Surrogate-model predictions

We ran ML-predicted r²SCAN+rVV10 on cubic Cu(100)/orthorhombic NaMgF₃(010) (remark: this method failed a lab check: work of separation) and found that its ideal work of separation (W_sep) is 0.49 J m⁻².
When cubic Al(111)/tetragonal CuAu(001) is calculated with ML-predicted r²SCAN+rVV10, the ideal work of separation (W_sep) is 3.1 J m⁻².
We ran ML-predicted r²SCAN+rVV10 on tetragonal Ba₂CaWO₆(110)/tetragonal CaHI(001) and found that its ideal work of separation (W_sep) is 0.33 J m⁻².
When hexagonal Ti(0001)/cubic Cs₂PtCl₆(110) is calculated with ML-predicted r²SCAN+rVV10 (remark: this method failed a lab check: work of separation), the ideal work of separation (W_sep) is 2.44 J m⁻².